Estimates, from a fitted model

# ML-estimated band gap [eV]; ML-estimated formation enthalpy [eV/atom]; ML-estimated volume per atom [Å³]; ML-estimated fusion temperature [kelvin]
Cu0.11Sb0.89O2 = 2.39, -1.47, 12.62, 1322
silver tin mercury sulfide Ag2SnHgS4 = 1.38, -0.30, 24.3, 1104
Cs0.94Tl0.06IO2F2 = 4.22, -1.51, 20.3, 606
Ag10I7F3O3 (P-1, triclinic) = 1.44, -0.57, 22.7, 697
Cd0.92Co0.08BiO2Br = 2.66, -1.24, 19.29, 1121
Ga0.9Sb1.1Se0.003 = 0.58, -0.19, 28.7, 846
Rb3La0.6Nd0.4Br6 = 5.08, -2.12, 40.3, 936
Ge0.86Sn0.14S = 1.50, -0.36, 21.8, 817
In0.36Ga0.64P = 2.09, -0.47, 22.1, 1371
TlK6Te4Cl = 1.82, -1.16, 38.1, 914
indium gold sulfide In5AuS8 (P-42c, tetragonal) = 1.69, -0.64, 23.4, 1249
ZnRb2GeS4 = 3.41, -1.12, 27.1, 1091
InAgGe2S2Se4 = 1.96, -0.44, 24.7, 946
Cu3Rb2SBr12 = 1.99, -0.80, 31.0, 532
Al4P4Ru = 1.76, -0.73, 17.61, 1794
K2NaMo0.92W0.08F6 = 4.22, -2.94, 15.29, 1076
lead strontium selenide Pb0.7Sr0.3Se = 1.11, -1.01, 29.2, 1326
lithium tantalum niobium oxide LiTa0.08Nb0.92O3 = 3.86, -2.80, 10.61, 1487
Ge0.04Si0.96C = 2.82, -0.35, 10.46, 2673
Li2K2GeS4 = 3.45, -1.27, 23.4, 1033
Cs9Ga3Fe2P8 = 1.06, -0.59, 32.7, 1045
KSn2F7 = 4.75, -2.64, 16.25, 687
ZnSbAsSe = 0.85, -0.34, 24.9, 979
Ba2NiAg2S2O2 = 1.39, -1.50, 18.73, 1480